Estimates, from a fitted model

# ML-estimated formation enthalpy [eV/atom]
GdTeF: -2.83
Gd2MnN3: -1.45
NaTeCN: -0.12
Cu3LiTe2: -0.39
Al2FeAu (space group Pm-3m): -0.34
Si2Rh: -0.50
SmRu10Mo2: -0.01
ZrBiAs2O6F5: -2.36